formula & symmetry & theory & states at the Fermi level [per eV per atom] \\
\hline
zinc nitride (Zn3N) & #139 & ML-r2SCAN meta-GGA & 0.155 \\
scandium ruthenium nitride (Sc2RuN) & #189 & ML-r2SCAN meta-GGA & 0.429 \\